ML estimates for materials that may not exist

Q: What does ML-r2SCAN+rVV10 give for amorphous niobium-germanium-selenium (20 at.% Nb, 27 at.% Ge and 53 at.% Se) (remark: a learned potential made the glass)?
A: The formation energy is -0.4 eV/atom.

Task: estimate the ML-r2SCAN+rVV10 result for amorphous Ni68Mg32 oxide (remark: a learned potential made the glass).
Answer: formation energy -1.9 eV/atom

Q: What does ML-r2SCAN+rVV10 give for a-Ti20.8Hf10Mg3.8O65.4 (remark: a learned potential made the glass)?
A: The formation energy is -3.4 eV/atom.

Q: What does ML-r2SCAN+rVV10 give for amorphous selenium-sulfur (56 at.% Se and 44 at.% S) (remark: a learned potential made the glass)?
A: The formation energy is 0.1 eV/atom.